Machine-learning estimates, not calculations

Crystal & Method & Remark & Work of separation [J/m²] \\
\hline
Immm V3B4(001) on Fm-3m MgO(100) & ML-predicted r2SCAN+rVV10 & this method failed a lab check: work of separation & 2.98 \\
Mo₅Si₃(110) (I4/mcm) on a TbZn(100) (Pm3̄m) substrate & ML-predicted r2SCAN+rVV10 & - & 3.53 \\